Compound & Symmetry & Functional & Vibrational free energy (50 K) [meV/atom] \\
\hline
Cr₄AgSbSe₅S₃ & R3, No. 146 & ML-r2SCAN & 33 \\
Lu3(ScO3)S3 & P-1 & ML-r2SCAN & 49 \\
Tl₃Fe₂Cl₉ & P-3m1, No. 164 & ML-r2SCAN+U+rVV10 & 23 \\
Nb₂Ir₂InP & I-42d, No. 122 & ML-r2SCAN & 35 \\
MgB2O4 & I422 & ML-r2SCAN & 115 \\
TlVO3 & P21/c & ML-r2SCAN & 60 \\
CsHoZnTe3 & Cmcm & ML-r2SCAN+rVV10 & 16 \\
Ge₂S₄F & P2₁/c, No. 14 & ML-r2SCAN & 45 \\